# Estimates from a network trained on simulations for possibly hypothetical materials (not simulated directly)

With ML-r2SCAN with HSE06's shift, we obtain for amorphous hafnium silicon aluminum strontium oxide (Hf0.37Si0.27Al0.27Sr0.09O1.775) (remark: a learned potential made the glass; this method failed a lab check) a predicted Tauc gap of 5.95 eV. With ML-r2SCAN with HSE06's shift, we obtain for amorphous Zn35Ge31Hf20Sn14 oxide (remark: a learned potential made the glass; this method failed a lab check) a predicted Tauc gap of 3.61 eV. With ML-r2SCAN with HSE06's shift, we obtain for a-ZrHfSiON (14.6 at.% Zr, 13 at.% Hf, 10.7 at.% Si, 31.4 at.% O and 30.2 at.% N) (remark: a learned potential made the glass; this method failed a lab check) a predicted Tauc gap of 3.40 eV. Calculations on amorphous Sb24As15S32Se29 with ML-r2SCAN with HSE06's shift (remark: a learned potential made the glass; this method failed a lab check) yield a predicted Tauc gap of 1.61 eV. With ML-r2SCAN with HSE06's shift, we obtain for amorphous lanthanum silicon lead oxide (La0.51Si0.32Pb0.17O1.575) (remark: a learned potential made the glass; this method failed a lab check) a predicted Tauc gap of 4.07 eV. With ML-r2SCAN with HSE06's shift, we obtain for a-As-Ge-Se (31 at.% Ge and 27 at.% Se, balance As) (remark: a learned potential made the glass; this method failed a lab check) a predicted Tauc gap of 0.82 eV. Calculations on amorphous boron silicon magnesium oxide (B0.61Si0.21Mg0.18O1.515) with ML-r2SCAN with HSE06's shift (remark: a learned potential made the glass; this method failed a lab check) yield a predicted Tauc gap of 7.24 eV. Calculations on amorphous hafnium sodium oxide (Hf0.66Na0.34O1.49) with ML-r2SCAN with HSE06's shift (remark: a learned potential made the glass; this method failed a lab check) yield a predicted Tauc gap of 5.48 eV. With ML-r2SCAN with HSE06's shift, we obtain for a-La-Ba-O (cation ratio La:Ba = 79:21) (remark: a learned potential made the glass; this method failed a lab check) a predicted Tauc gap of 4.59 eV. Calculations on amorphous Si68Zr32 oxynitride with 6% N with ML-r2SCAN with HSE06's shift (remark: a learned potential made the glass; this method failed a lab check) yield a predicted Tauc gap of 5.14 eV. Calculations on a-BSiAlON (25.1 at.% B, 9.2 at.% Si, 7.5 at.% Al, 39.5 at.% O and 18.6 at.% N) with ML-r2SCAN with HSE06's shift (remark: a learned potential made the glass; this method failed a lab check) yield a predicted Tauc gap of 5.37 eV. With ML-r2SCAN with HSE06's shift, we obtain for a-Te-Si-Sb-Ag (13 at.% Si, 12 at.% Sb and 11 at.% Ag, balance Te) (remark: a learned potential made the glass; this method failed a lab check) a predicted Tauc gap of 0.53 eV.